Task: estimate the ML-r2SCAN+rVV10 shifted to the HSE06 gap result for PbSn<sub>4</sub>Se<sub>6</sub> (P1).
Answer: direct absorption at 589 nm 21.5 per μm

Q: What does ML-r2SCAN+rVV10 shifted to the HSE06 gap give for (SOF<sub>3</sub>)(BF<sub>4</sub>) (R3m)?
A: The direct absorption at 589 nm is 0.0 per μm.

Q: What does ML-r2SCAN shifted to the HSE06 gap give for cerium tantalate (CeTaO<sub>4</sub>) (C2/c)?
A: The direct absorption at 589 nm is 0.0 per μm.

Task: estimate the ML-r2SCAN+rVV10 shifted to the HSE06 gap result for SrY<sub>4</sub>S<sub>7</sub> (Pmmn).
Answer: direct absorption at 589 nm 0.0 per μm

Q: What does ML-r2SCAN+rVV10 shifted to the HSE06 gap give for Au₃Cl₄Ta₃Te (#156)?
A: The direct absorption at 589 nm is 17.1 per μm.

Q: What does ML-r2SCAN+rVV10 shifted to the HSE06 gap give for K2ZnSiTe4 (I-42m)?
A: The direct absorption at 589 nm is 0.1 per μm.

Task: estimate the ML-r2SCAN+rVV10 shifted to the HSE06 gap result for Rb2ScInCl6 (P21/c).
Answer: direct absorption at 589 nm 0.0 per μm

Q: What does ML-r2SCAN shifted to the HSE06 gap give for double perovskite NaNd<sub>2</sub>IrO<sub>6</sub>?
A: The direct absorption at 589 nm is 12.9 per μm.

Task: estimate the ML-r2SCAN+rVV10 shifted to the HSE06 gap result for K<sub>3</sub>La<sub>2</sub>Te<sub>9</sub>At<sub>6</sub>C<sub>6</sub> (R-3m).
Answer: direct absorption at 589 nm 9.4 per μm

Task: estimate the ML-r2SCAN+rVV10 shifted to the HSE06 gap result for Fr2AgBiCl6 (Fm-3m).
Answer: direct absorption at 589 nm 0.0 per μm

Q: What does ML-r2SCAN shifted to the HSE06 gap give for In<sub>2</sub>Ti<sub>4</sub>O<sub>9</sub> (P-1)?
A: The direct absorption at 589 nm is 0.2 per μm.

Task: estimate the ML-r2SCAN shifted to the HSE06 gap with spin–orbit coupling result for OsSe2F (P3m1).
Answer: direct absorption at 589 nm 10.2 per μm

Task: estimate the ML-r2SCAN shifted to the HSE06 gap result for NaBCl<sub>4</sub> (Pnma).
Answer: direct absorption at 589 nm 0.0 per μm

Task: estimate the ML-r2SCAN+rVV10 shifted to the HSE06 gap result for C14H15BrIN3Se3 (P-1).
Answer: direct absorption at 589 nm 0.0 per μm

Q: What does ML-r2SCAN+U shifted to the HSE06 gap give for Na<sub>2</sub>CoZrO<sub>4</sub> (Pc)?
A: The direct absorption at 589 nm is 0.0 per μm.

Q: What does ML-r2SCAN shifted to the HSE06 gap give for ZnAu<sub>2</sub>F<sub>8</sub> (P2<sub>1</sub>/c)?
A: The direct absorption at 589 nm is 0.0 per μm.